# Machine-learning estimates (not calculations)

According to ML-DFT (r2SCAN), Ti4GaAs (space group P4/mcc) has a B0 of 135 GPa.